{"formula": "BaPd2Bi2", "sg": "P4/nmm", "xc": "ML-DFT (r2SCAN)", "optical reflectivity R at 650 nm [%]": 55.4}
{"formula": "CuMg2(AsO4)2", "sg": "P-1", "xc": "ML-hybrid DFT (HSE06)", "optical reflectivity at photon energies below E_g": 0.069}
{"formula": "Rb3Zn4F12", "sg": "Im-3m", "xc": "ML-DFT (r2SCAN)", "real part of the dielectric function at 633 nm": 1.3}
{"formula": "Cs2AgZn(SHfN)5", "sg": "Pmn21", "xc": "ML-DFT (r2SCAN)", "estimated a_V (lowest direct gap) [eV]": 0.56}
{"formula": "Lu2MgTiO6", "sg": "P-1", "xc": "ML-DFT (r2SCAN)", "electron effective mass for density of states calculations [m₀]": 8.8}
{"formula": "RbTlSe3", "sg": "P21/c", "xc": "ML-r2SCAN+rVV10 and r2SCAN", "highest infrared-active longitudinal optical mode frequency [cm^-1]": 239}
{"formula": "CaNi4Pd", "sg": "Cmmm", "xc": "ML-DFT (r2SCAN)", "T_Debye [K]": 405}
{"formula": "ScPd6Si6", "sg": "R32", "xc": "ML-DFT (r2SCAN)", "daylight transmission at 10 nm thickness [%]": 21.6}